Output of a DFT surrogate for possibly hypothetical materials (not simulated directly)

Q: What does ML-G0W0 with spin-orbit coupling give for CdZn7O8 in Cm?
A: The estimated VBM–CBM gap is 2.3 eV.

Task: estimate the ML-HSE06 hybrid DFT result for CaAl3SiCON3 in R3m.
Answer: estimated VBM–CBM gap 3.5 eV

Task: estimate the ML-DD-RSH-CAM with spin-orbit coupling result for Rb5BaThH4Cl7 in Ibam.
Answer: estimated VBM–CBM gap 6.9 eV

Task: estimate the ML-HSE06 hybrid DFT result for As2Cd10Te7 in Imm2.
Answer: estimated VBM–CBM gap 1.0 eV